Calculated results with some random noise added

monoclinic HfO2 in No. 14, (V_O–W_Hf) defect complex; approximate DFT-HSE06; binding energy of the complex for W_Hf[+1] + V_O[+2] → (W_Hf–V_O)[+3] (isolated defects minus complex): -0.37 eV
α-quartz SiO2 in P3221, C on O's site next to interstitial Na; approximate DFT-HSE06 (remark: C_O–Na_i(+3) may not be converged; C_O–Na_i(+2) may not be converged; the host may rearrange around C_O–Na_i(+3)); trap level Et − Ev (+2/+3): 0.66 eV
HfZrO4 in Pc, Sc on Hf's site next to a vacancy of O, an ordered alloy; approximate DFT-HSE06; trap level Et − Ev (-3/-2): 5.06 eV
α-Al2O3 in No. 167, point defect O_i; approximate DFT-HSE06; trap level Et − Ev (-2/0): 4.1 eV
bixbyite In2O3 in No. 206, (F_i–Zn_In) defect complex; approximate DFT-HSE06 (remark: Zn_In–F_i(+1) can rearrange into a lower defect; Zn_In–F_i can rearrange into a lower defect; the host may rearrange around Zn_In(+1); F_i can rearrange into a lower defect); binding energy of the complex for Zn_In[+1] + F_i[0] → (Zn_In–F_i)[+1] (isolated defects minus complex): 0.27 eV
baddeleyite (ZrO2), (Ta_Zr–Sr_Zr) defect complex; approximate DFT-HSE06; binding energy of the complex for Sr_Zr[-2] + Ta_Zr[+1] → (Sr_Zr–Ta_Zr)[-1] (isolated defects minus complex): 0.38 eV
hexagonal La2O3 in No. 164, (V_O–Sr_La) defect complex; approximate DFT-HSE06; trap level Et − Ev (-3/-1): 5.32 eV
wurtzite AlN in P63mc, C on N's site next to Hf on Al's site; approximate DFT-HSE06; trap depth Ec − Et (+1/+3): 5.82 eV